compound & space group & functional & vibrational contribution to the free energy at 298 K [meV atom⁻¹] \\
\hline
Zn7Mg6AsI2N7 & Fdd2 & ML-r²SCAN & 16 \\
Hg3HfSe2F6 & P21/c & ML-r²SCAN+rVV10 & -26 \\
Sn2Sr3Ra & Pmc21 & ML-r²SCAN & -77 \\
Ba2CuScLa3O9 & P-1 & ML-r²SCAN & 9 \\
Cd3K2Te4 & Ibam & ML-r²SCAN+rVV10 & -74 \\
PtCs2Cl4 & P4/mmm & ML-r²SCAN+rVV10 & -53 \\
AcAlP4O13 & I-4 & ML-r²SCAN & 75 \\
BiSbSe2S & R3m & ML-r²SCAN+rVV10 & -52 \\
LiCl3 & R-3m & ML-r²SCAN+rVV10 & -18 \\
Ga2MgTeS6 & C2/c & ML-r²SCAN+rVV10 & -6 \\
Ca2GeS3 & Immm & ML-r²SCAN & -16 \\
RhVP & Pnma & ML-r²SCAN & 12 \\
Ti2MgO5 & C2/c & ML-r²SCAN & 55 \\
PdLaAs & P63/mmc & ML-r²SCAN & -49 \\
Mn3K2F8 & C2/m & ML-r²SCAN+U+rVV10 & -2 \\
Ba3PtSe2 & Immm & ML-r²SCAN+rVV10 & -71 \\
C2H6KN4O4P & Fdd2 & ML-r²SCAN & 165 \\
AgBO2 & I-42d & ML-r²SCAN & 62 \\
Sr3NF3 & Pm-3m & ML-r²SCAN & -11 \\
Pt8Se4S3O9 & C2/m & ML-r²SCAN+rVV10 & 23 \\
Cs3Rb3ZnSn2 & R3 & ML-r²SCAN & -100 \\
Ni3Zr5O & P63/mcm & ML-r²SCAN & -18 \\
LaMn2Sb2 & I4/mmm & ML-r²SCAN & -49 \\
ZnBeSe2 & P3m1 & ML-r²SCAN+rVV10 & -2 \\